Estimates for ideal, clean interfaces

{"compound": "Tl(0001) deposited on Ni2B(110)", "method": "surrogate r2SCAN+rVV10", "ideal work of separation (W_sep) [J m⁻²]": 2.4}
{"compound": "Fm-3m Al(111) on Fm-3m TiN(100)", "method": "surrogate r2SCAN+rVV10", "ideal work of separation (W_sep) [J m⁻²]": 1.2}
{"compound": "Mo(100) deposited on GaF3(01-12)", "method": "surrogate r2SCAN+rVV10", "remark": "this method failed a lab check: work of separation", "ideal work of separation (W_sep) [J m⁻²]": 1.6}
{"compound": "ZrH2(112) deposited on Pd(111)", "method": "surrogate r2SCAN+rVV10", "ideal work of separation (W_sep) [J m⁻²]": 3.9}
{"compound": "InP(111)A deposited on Li2O(111)", "method": "surrogate r2SCAN+rVV10", "ideal work of separation (W_sep) [J m⁻²]": 0.4}
{"compound": "tetragonal BaTiO3(100) deposited on cubic PbTiO3(100)", "method": "surrogate r2SCAN+rVV10", "ideal work of separation (W_sep) [J m⁻²]": 2.4}
{"compound": "R-3m Y2C(0001) on P6222 NbSi2(0001)", "method": "surrogate r2SCAN+rVV10", "ideal work of separation (W_sep) [J m⁻²]": 2.9}
{"compound": "Ir(111) deposited on BaMg2Sb2(0001)", "method": "surrogate r2SCAN+rVV10", "remark": "this method failed a lab check: work of separation", "ideal work of separation (W_sep) [J m⁻²]": 2.3}
{"compound": "TaNi2(110) deposited on WO3(001)", "method": "surrogate r2SCAN+rVV10", "remark": "this method failed a lab check: work of separation", "ideal work of separation (W_sep) [J m⁻²]": 1.4}
{"compound": "P63/mmc Sr(10-11) on P-3m1 MgAl2C2(10-11)", "method": "surrogate r2SCAN+rVV10", "remark": "this method failed a lab check: work of separation", "ideal work of separation (W_sep) [J m⁻²]": 1}
{"compound": "Ce(111) on GeO2(110) (rutile structure)", "method": "surrogate r2SCAN+rVV10", "remark": "this method failed a lab check: a work of adhesion's change between two substrates", "separation work [J m⁻²]": 2.6}
{"compound": "Ga(010)/brookite-structured TiO2(110)", "method": "surrogate r2SCAN+rVV10", "remark": "this method failed a lab check: a work of adhesion's change between two substrates", "separation work [J m⁻²]": 0.7}
{"compound": "P-6m2 LiPd(10-10) on Fm-3m Rh2P(111)", "method": "surrogate r2SCAN+rVV10", "ideal work of separation (W_sep) [J m⁻²]": 2.7}
{"compound": "LuPd(100) deposited on PtTe2(0001)", "method": "surrogate r2SCAN+rVV10", "ideal work of separation (W_sep) [J m⁻²]": 2.2}
{"compound": "HoHg(111) deposited on NdB6(111)", "method": "surrogate r2SCAN+rVV10", "ideal work of separation (W_sep) [J m⁻²]": 2}
{"compound": "Fd-3m Bi2Ru2O7(100) on C2/c BiVO4(010)", "method": "surrogate r2SCAN+rVV10", "remark": "this method failed a lab check: work of separation", "ideal work of separation (W_sep) [J m⁻²]": 1.1}
{"compound": "Nb5B6(010) deposited on HfB2(10-11)", "method": "surrogate r2SCAN+rVV10", "ideal work of separation (W_sep) [J m⁻²]": 4.1}
{"compound": "Pnma HfSi(210) on R3m GeTe(11-20)", "method": "surrogate r2SCAN+rVV10", "remark": "this method failed a lab check: work of separation", "ideal work of separation (W_sep) [J m⁻²]": 1.3}
{"compound": "LuPd(111) deposited on Cr(111)", "method": "surrogate r2SCAN+rVV10", "ideal work of separation (W_sep) [J m⁻²]": 3}
{"compound": "PdAs2(111) deposited on Ru(0001)", "method": "surrogate r2SCAN+rVV10", "ideal work of separation (W_sep) [J m⁻²]": 3.4}
{"compound": "Fe3Al2Si4(010) deposited on IrF3(10-14)", "method": "surrogate r2SCAN+rVV10", "remark": "this method failed a lab check: work of separation", "ideal work of separation (W_sep) [J m⁻²]": 4.3}
{"compound": "Fm-3m PtSn2(111) on F-43m GaP(110)", "method": "surrogate r2SCAN+rVV10", "remark": "this method failed a lab check: work of separation", "ideal work of separation (W_sep) [J m⁻²]": 0.9}
{"compound": "HfB12(100) deposited on LaZn5(10-10)", "method": "surrogate r2SCAN+rVV10", "ideal work of separation (W_sep) [J m⁻²]": 3.2}
{"compound": "P4/mmm MnPd(101) on P-3m1 La2O2S(0001)", "method": "surrogate r2SCAN+rVV10", "remark": "this method failed a lab check: work of separation", "ideal work of separation (W_sep) [J m⁻²]": 1.3}
{"compound": "Pb(111) on WB(110) (α-MoB structure)", "method": "surrogate r2SCAN+rVV10", "remark": "this method has passed no lab check, and failed one on pairs that react", "separation work [J m⁻²]": 1.5}
{"compound": "ScNiSb(110) deposited on hexagonal MoTe2(0001)", "method": "surrogate r2SCAN+rVV10", "ideal work of separation (W_sep) [J m⁻²]": 0.7}
{"compound": "ZrPtGe(100) deposited on Ti5Se4(110)", "method": "surrogate r2SCAN+rVV10", "ideal work of separation (W_sep) [J m⁻²]": 2}
{"compound": "Hf2Si(101) deposited on NiSi3P4(100)", "method": "surrogate r2SCAN+rVV10", "remark": "this method failed a lab check: work of separation", "ideal work of separation (W_sep) [J m⁻²]": 3.3}
{"compound": "Pnnm Pd2B(010) on I-43d Cu15Si4(100)", "method": "surrogate r2SCAN+rVV10", "ideal work of separation (W_sep) [J m⁻²]": 2.9}
{"compound": "I4/mcm CuAl2(101) on P4/mmm PdHg(101)", "method": "surrogate r2SCAN+rVV10", "ideal work of separation (W_sep) [J m⁻²]": 2.5}
{"compound": "Ce(111)/Ni2Si(210)", "method": "surrogate r2SCAN+rVV10", "remark": "this method has passed no lab check, and failed one on pairs that react", "separation work [J m⁻²]": 3.2}
{"compound": "Fm-3m TiN(100) on C2/m BiSe2(100)", "method": "surrogate r2SCAN+rVV10", "remark": "this method failed a lab check: work of separation", "ideal work of separation (W_sep) [J m⁻²]": 1}